{"compound": "PdCu2Sb2(10-10) surface", "space_group": "P63/mmc", "method": "ML-r²SCAN+rVV10", "work function φ [eV]": 4.65}
{"compound": "Mg3PdO2(AlO3)2", "space_group": "C2/m", "system": "calculated at 300 K", "method": "ML-r2SCAN", "phonon thermal conductivity of the isotopically pure crystal [W m-1 K-1]": 37}
{"compound": "ordered UTe0.5Se0.5", "space_group": "R-3m", "method": "ML-r²SCAN+rVV10", "bulk modulus [GPa]": 69}
{"compound": "Y6Pd5Ga", "space_group": "Cmmm", "method": "ML-r2SCAN", "bulk modulus [GPa]": 91}
{"compound": "ScRhCO", "space_group": "P63mc", "system": "missing O atom (V(O))", "method": "ML-r²SCAN with HSE06 band edges", "remark": "further charges may be stable", "(+1/0) level relative to the valence band maximum [eV]": 0.52}
{"compound": "film of Hf3Cr on a-ZrO2, interfacial oxygen 7 nm⁻²", "method": "ML-r2SCAN", "remark": "a learned potential made the glass", "work of separation W_sep without relaxation [J/m^2]": 3.53}
{"compound": "C8H5Cl3N2O", "space_group": "P-1", "method": "ML-r²SCAN+rVV10", "hole effective mass mh* [m_e]": 6.3}
{"compound": "TiPaN2", "space_group": "P63/m", "method": "ML-PBEsol", "shear modulus [GPa]": 117}
{"compound": "C5H11GdO8", "space_group": "P21/m", "system": "(10-1) surface", "method": "ML-r²SCAN+rVV10", "ionization potential [eV]": 6.47}
{"compound": "ordered Mg1.5Zn2.5Be5P6", "space_group": "Cm", "method": "ML-HSE06", "ε∞": 9.2}
{"compound": "MgIn4P4Te", "space_group": "R3m", "method": "ML-r2SCAN", "electronic dielectric permittivity εel (r2SCAN meta-GGA)": 8.8}
{"compound": "BaSnO3/Sr0.5Pb0.5Zr0.5Ge0.5O3 on Ba0.5Pb0.5SnO3(001)", "method": "an ML model of a dielectric-dependent hybrid + SOC", "remark": "this method failed a lab check", "ΔEv (BaSnO3 relative to Sr0.5Pb0.5Zr0.5Ge0.5O3) [eV]": -1.23}
{"compound": "PtGeS", "space_group": "Pbca", "method": "ML-r²SCAN+rVV10", "direction-averaged phonon thermal conductivity of the isotopically pure crystal at room temperature from the Boltzmann transport equation with r2SCAN [W m-1 K-1]": 22.8}
{"compound": "Zr(0001) on LaAlO3(11−20)", "method": "ML-r²SCAN+rVV10 with HSE06 band edges", "φBn [eV]": 0.99}
{"compound": "SiCd7P16", "space_group": "R-3", "system": "temperature: 300", "method": "ML-r²SCAN+rVV10", "direction-averaged phonon thermal conductivity of the isotopically pure crystal at room temperature from the Boltzmann transport equation with r2SCAN [W m-1 K-1]": 2.57}
{"compound": "Yb2Ag7", "space_group": "Cmcm", "method": "ML-r2SCAN", "estimated bandgap energy [eV]": 0.00}
{"compound": "TeAs3Pd3Se2", "space_group": "P21/c", "method": "ML-r²SCAN, quasi-harmonic to first order", "mean linear thermal expansion coefficient at room temperature from r2SCAN [10⁻⁶/K]": 10.4}
{"compound": "Zn0.1875Cd0.8125Te/Hg0.0625Cd0.9375Te on CdTe(001)", "method": "ML-HSE06 + SOC", "remark": "this method failed a lab check", "ΔEc (Hg0.0625Cd0.9375Te relative to Zn0.1875Cd0.8125Te) [eV]": -0.14}
{"compound": "Ni3PbGa2", "space_group": "P-6m2", "method": "ML-r2SCAN", "ρ(300 K) [micro-ohm cm]": 10.4}
{"compound": "hexagonal BeO(10-10)/tetragonal CaZnF4(112) interface", "method": "ML-r²SCAN+rVV10 with HSE06 band edges", "ΔEv (BeO relative to CaZnF4) [eV]": 2.01}
{"compound": "Te-Hf-Y-O glass (cation ratio Te:Hf:Y = 64:30:6)", "method": "ML-r²SCAN with HSE06's shift", "remark": "a learned potential made the glass; this method failed a lab check", "estimated Eg (Tauc) [eV]": 3.77}
{"compound": "Ba2ErBiO6", "space_group": "C2/m", "system": "Zr on the Er site (Zr(Er))", "method": "an ML model of the study of a defect (r²SCAN, against HSE06's band edges)", "remark": "further charges may be stable", "formation energy of the defect with the Fermi level at mid-gap, under growth conditions that favour it [eV]": -0.41}
{"compound": "KTa0.5Nb0.5O3/Ba0.5Sr0.5GeO3 interface on KNbO3(001)", "method": "an ML model of a dielectric-dependent hybrid + SOC", "remark": "this method failed a lab check", "ΔEv (KTa0.5Nb0.5O3 relative to Ba0.5Sr0.5GeO3) [eV]": -0.39}
{"compound": "BiGdO3", "space_group": "C2/m", "method": "ML-r2SCAN", "estimated bandgap energy [eV]": 2.67}